ML-r²SCAN gives GaSn4Sr3 (I4/mmm) an interband ε2 (1.5 eV) of 21.9.

ML-r²SCAN predicts that Pd3NdSi2 (Imma) has an interband ε2 (1.5 eV) of 17.5.

ML-r²SCAN gives TiRhPdZn (I-4m2) an interband ε2 (1.5 eV) of 25.1.

ML-r²SCAN predicts that Y6CrBi2 (R-3) has an interband ε2 (1.5 eV) of 18.8.